- Zn₂GaNbN₄ in Pmn2₁: ML-r²SCAN lateral contraction ratio ν 0.318
- AcMnAsO in P4/nmm, (101) surface plane: ML-r²SCAN predicted E_g(surface) 0.93 eV